{"formula": "Sc₄PdCu₂Ti intermetallic", "sg": "#166", "xc": "ML-r2SCAN", "intraband plasma frequency [eV]": 2.81}
{"formula": "Ca₂Pr₂Ga₆Rh₇ intermetallic", "sg": "#166", "xc": "ML-r2SCAN", "intraband plasma frequency [eV]": 3.34}